Surrogate-model predictions

Calculations on P6/mmm NbB2(0001) on Pbam Bi2Al4O9(100) with estimated r2SCAN+rVV10 (remark: this method failed a lab check: work of separation) yield a work per unit area to separate the interface into two free surfaces of 0.63 J m-2.
With estimated r2SCAN+rVV10, we obtain for Cmcm CaAg(001) on Pm-3m ZrRu(100) a work per unit area to separate the interface into two free surfaces of 2.86 J m-2.
Calculations on palladium(100) [Fm-3m] with a beryllium(0001) [P6_3/mmc] overlayer with estimated r2SCAN+rVV10 yield a work per unit area to separate the interface into two free surfaces of 4.7 J m-2.
With estimated r2SCAN+rVV10, we obtain for AgMg(110) deposited on β-gallia-structured gallium oxide (010) (remark: this method failed a lab check: a work of adhesion's change between two substrates) a reversible work per unit area to separate the interface into two free surfaces of 2.29 J m-2.
Calculations on scandium dodecaboride (110) [Fm-3m] with a HoMg(110) [Pm-3m] overlayer with estimated r2SCAN+rVV10 yield a work per unit area to separate the interface into two free surfaces of 3.93 J m-2.
With estimated r2SCAN+rVV10, we obtain for tungsten(110) [Im-3m] with a titanium disilicide (021) [Cmcm] overlayer a work per unit area to separate the interface into two free surfaces of 4.3 J m-2.
With estimated r2SCAN+rVV10, we obtain for Pm-3m PrMg(100) on P3121 BaZnO2(01-12) (remark: this method failed a lab check: work of separation) a work per unit area to separate the interface into two free surfaces of 1.86 J m-2.
With estimated r2SCAN+rVV10, we obtain for calcium oxide (100) [Fm-3m] with a tantalum nitride (10-10) [P-62m] overlayer (remark: this method failed a lab check: work of separation) a work per unit area to separate the interface into two free surfaces of 1.7 J m-2.
With estimated r2SCAN+rVV10, we obtain for Fm-3m Pt(100) on P63/mcm Zr5Si3(0001) a work per unit area to separate the interface into two free surfaces of 5.8 J m-2.
Calculations on magnesium oxide (100) [Fm-3m] with an yttrium antimonide (100) [Fm-3m] overlayer with estimated r2SCAN+rVV10 (remark: this method failed a lab check: work of separation) yield a work per unit area to separate the interface into two free surfaces of 0.57 J m-2.
With estimated r2SCAN+rVV10, we obtain for zirconium(0001) [P6_3/mmc] with a potassium(111) [Im-3m] overlayer a work per unit area to separate the interface into two free surfaces of 0.98 J m-2.
With estimated r2SCAN+rVV10, we obtain for cobalt monosilicide (111) [P2_13] with a ditantalum nitride (0001) [P-31m] overlayer a work per unit area to separate the interface into two free surfaces of 5.34 J m-2.
Calculations on pentatitanium trisilicide (10-11) [P6_3/mcm] with a thallium(0001) [P6_3/mmc] overlayer with estimated r2SCAN+rVV10 yield a work per unit area to separate the interface into two free surfaces of 1.81 J m-2.
With estimated r2SCAN+rVV10, we obtain for I4/mcm Co2B(110) on I222 Ag2BaSnSe4(010) (remark: this method failed a lab check: work of separation) a work per unit area to separate the interface into two free surfaces of 2.24 J m-2.
With estimated r2SCAN+rVV10, we obtain for lithium chloride (100) [Fm-3m] with a HfMo2(110) [Fd-3m] overlayer (remark: this method failed a lab check: work of separation) a work per unit area to separate the interface into two free surfaces of 0.79 J m-2.
Calculations on scandium(0001) deposited on zinc tungstate (010) with estimated r2SCAN+rVV10 (remark: this method failed a lab check: a work of adhesion's change between two substrates) yield a reversible work per unit area to separate the interface into two free surfaces of 3.27 J m-2.